crystal  space group  case  functional  surface energy [J/m2]
orthorhombic Cs4Zn3F10  Cmce, orthorhombic  (111) face  ML-r2SCAN meta-GGA  0.33
tetragonal CaMn2O3  I4_1/amd, tetragonal  (001) face  ML-r2SCAN meta-GGA  0.74